Q: What does ML-r²SCAN+rVV10 give for monolayer WS2 on PtTe2?
A: The unrelaxed work of separation is 0.3 J/m².

Task: estimate the ML-DFT (r2SCAN) result for a ZnAgPt$_8$(01-12) slab (No. 166).
Answer: work function 5.3 eV

Q: What does ML-r²SCAN+rVV10 give for Re(0001) on Si-ended Ti3SiC2(0001) (312 MAX structure) (remark: this method failed a lab check)?
A: The work of separation is 4.6 J/m².

Q: What does ML-DFT (r2SCAN) give for a CaPtIn$_6$(102) slab (No. 123)?
A: The work function is 4.1 eV.

Q: What does an ML model of a dielectric-dependent hybrid + SOC give for the AgSbO$_3$/CaSnO$_3$ heterojunction on K$_{0.5}$Ag$_{0.5}$Ta$_{0.75}$Sb$_{0.25}$O$_3$(001) (remark: this method failed a lab check)?
A: The electron barrier from the first layer into the second is 2.6 eV.

Task: estimate the ML-DFT (r2SCAN) result for La$_3$NbAg$_3$Ir$_7$ (No. 7).
Answer: resistivity at 300 K 52 μΩ cm

Q: What does ML-r²SCAN+rVV10 give for WS$_2$(0001) (P6$_3$/mmc) covered by Ta$_2$B(101) (I4/mcm) (remark: this method failed a lab check)?
A: The work of separation is 1.4 J/m².

Task: estimate the ML-r²SCAN+rVV10 result for bilayer CuInAs2Se6 (remark: this method failed a lab check).
Answer: work of separation 0.29 J/m²

Task: estimate the ML-hybrid DFT (HSE06) result for Al$_2$SiO$_5$ (No. 5).
Answer: estimated band gap 6.7 eV

Q: What does ML-r²SCAN+rVV10 give for VIr$_3$(111) (Pm-3m) covered by Si$_3$N$_4$(10-10) (P31c) (remark: this method failed a lab check)?
A: The work of separation is 3.3 J/m².

Task: estimate the ML-r²SCAN+rVV10 result for amorphous Si$_{0.61}$Ga$_{0.25}$Ba$_{0.14}$O$_x$ (remark: a learned potential made the glass).
Answer: density 3.3 g/cm³

Q: What does ML-r²SCAN+rVV10 with HSE06 band edges give for a SrHfO$_3$(010) (Pnma)/KHoS$_2$(0001) (R-3m) junction (remark: 4f levels left out)?
A: The valence offset (film less substrate) is -2.7 eV.

Q: What does ML-DFT (r2SCAN) give for the (010) surface of Ta2BiIr3O15 (Cmmm, orthorhombic)?
A: The work function is 6.6 eV.

Q: What does ML-r²SCAN+rVV10 with HSE06 band edges give for a F$_\text{S}$ center in ordered CdSe$_{0.2}$S$_{0.8}$ (No. 160) (remark: further charges may be stable)?
A: The transition level above valence band (0/-1) is 1.7 eV.

Task: estimate the ML-HSE06 + SOC result for the InGaAs (In fraction 0.75)/In$_{0.4375}$Al$_{0.5625}$As$_{0.3125}$P$_{0.1875}$Sb$_{0.5}$ heterojunction on InP(001) (remark: this method failed a lab check).
Answer: electron barrier from the first layer into the second 1.0 eV

Q: What does ML-r²SCAN+rVV10 give for a CaCu$_2$F$_6$(011) slab (No. 2) (from the bulk band edges)?
A: The ionization potential is 7.5 eV.